Properties predicted by machine learning for possibly hypothetical materials (not first-principles results)

ML-r2SCAN+rVV10 predicts that Rh(001) on CaF2(111) (fluorite structure) (remark: this method failed a lab check) has a work of separation of 0.59 J/m².

ML-r2SCAN+rVV10 gives gold (001) deposited on Ca-terminated calcium titanate (010) (orthorhombic perovskite type) (remark: this method failed a lab check) a work of separation of 0.85 J/m².